Learned estimates of DFT results for known or invented materials

RbHg₂Cd₂As₃ (space group Pmmm), neutral Cd vacancy (V_{Cd}), at the Cd-rich extreme | ML-r²SCAN+rVV10 | E_form 1.34 eV
V₄W₅ (101̄8) (space group P6₃/mmc) | ML-PBEsol | work function 4.28 eV
RbScZnTe3 (space group Cmcm), (001) surface, from the bulk band edges | ML-HSE06 | valence band maximum below the vacuum level 4.69 eV
Ga35BTe36 (space group P3m1) | ML-HSE06+D3 | predicted energy band gap 1.05 eV
Ta₂SiC (space group P6₃/mmc) | ML-r2SCAN | average linear thermal expansivity at room temperature 5.8 ppm/K
LiFeSnO4 (space group Imma), (031) surface | ML-r2SCAN | surface energy σ 1.18 J/m2
R-3c Ga2O3(0001) on I-42d AgGaS2(110) | ML-r²SCAN+rVV10 with HSE06 band edges | barrier height for holes going from the film to the substrate -1.94 eV
Ia-3 Pr2O3(110) on C2/c SrSiO3(11-1) | ML-r²SCAN+rVV10 with HSE06 band edges (remark: 4f levels left out) | barrier height for holes going from the film to the substrate 1.56 eV
P₀.₈₂Sr₀.₁₈Ox glass | ML-r²SCAN+rVV10 (remark: a learned potential made the glass) | energy of formation from the elements -2.49 eV/atom
amorphous B46Al31Mg19Si4 oxynitride with 35% N | ML-r2SCAN (remark: a learned potential made the glass) | static dielectric constant ε_0 7.22
AlSb–GaAs₀.₁₈₇₅Sb₀.₈₁₂₅ heterointerface, (001) orientation, at the in-plane lattice constant of InP | ML-HSE06 + SOC (remark: this method failed a lab check) | barrier height for holes going from the first layer to the second layer -0.30 eV
Lu₆Mg₈Cr₃Pd₁₈Au₃ (space group P4/mmm) | ML-r2SCAN | formation energy from the elements -0.73 eV/atom